{"compound": "Al2SnAs2", "space_group": "P3m1", "method": "ML-r2SCAN+rVV10", "reflectivity for light of wavelength 550 nm [%]": 39.3}
{"compound": "Be5GaAl2", "space_group": "I4/mmm", "method": "ML-DFT-r2SCAN", "reflectivity for light of wavelength 550 nm [%]": 71.0}
{"compound": "BaLa4V5", "space_group": "P4/mmm", "method": "ML-DFT-r2SCAN", "reflectivity for light of wavelength 550 nm [%]": 58.6}
{"compound": "MgAgZn", "space_group": "Immm", "method": "ML-DFT-r2SCAN", "reflectivity for light of wavelength 550 nm [%]": 73.3}